Rough figures, taken from calculations and perturbed at random.

[approximate r²SCAN] The GB segregation energy E_seg per defect for a Σ11(113) grain boundary in Cu with substitutional S at the loose site in a 4-fold supercell is about 0.04 eV.
For a C–Si defect pair (CO–SiAl) in α-alumina (R-3c), the (+1/+2) charge transition level above the VBM expected from approximate r²SCAN is 1.65 eV.
Checked the approximate r²SCAN CBO (Al0.25Ga0.75As − GaAs) for the Al0.25Ga0.75As-on-GaAs(001) heterointerface and got about 0.18 eV.
When the ScP/AlN(0001) contact (remark: this method failed its lab check) is treated with approximate r2SCAN with HSE06 band edges, the p-type Schottky barrier height is 3.43 eV.
If you need the (-1/+1) charge transition level above the VBM for Zr on Ga's site next to interstitial O in β-Ga2O3 (C2/m), approximate HSE06 gives about 2.6 eV.
